A fitted model's guesses for possibly hypothetical materials (not first-principles results)

When Na₄FeMnO₆ in P-4m2 is calculated with ML-r²SCAN+U, the predicted Eg is 0.53 eV.

When Mg₂SnSiP₄ in I-4 is calculated with ML-r²SCAN, quasi-harmonic to first order, the average linear CTE at 300 K (r2SCAN) is 4.4 ×10⁻⁶ K⁻¹.

We ran ML-r²SCAN on the (011) facet of CsRb₇Au₂O in Cmcm and found that its adsorption energy E_ads of F at the r2SCAN level is -2.28 eV.

When Cs₃Rb₃H₂Se₂ in P-6m2 is calculated with ML-DD-r²SCANH with spin-orbit coupling, the predicted Eg is 4.35 eV.